- hexagonal RhP (10-10) surface [P6_3/mmc]: an ML model of the study of adsorption in HSE06+D4 (starting from r2SCAN's structures) HSE06+D4 adsorption energy of hydrogen -0.43 eV
- monoclinic Cu2Cd2SF6 [Cm]: ML-r2SCAN+U m_h* 4.5 m₀